Estimates from a network trained on simulations (not first-principles results):

crystal & space group & method & remark & result \\
\hline
K$_3$OsO$_5$ & Cmcm & ML-r2SCAN & - & electron effective mass 6.0 m_e \\
MgTiRhZn & F$\bar{4}$3m & ML-r2SCAN & - & bulk modulus 130 GPa \\
Ti$_2$AlC (0001) [P6$_3$/mmc]/praseodymium oxytelluride (103) [I4/mmm] stack & - & ML-r2SCAN+rVV10 with HSE06 band edges & this method failed a lab check; 4f levels left out & electron barrier 0.25 eV \\
ZrTi4N6 & Cmcm & ML-r2SCAN, from the Fermi surface & - & mean plasma frequency 3.03 eV \\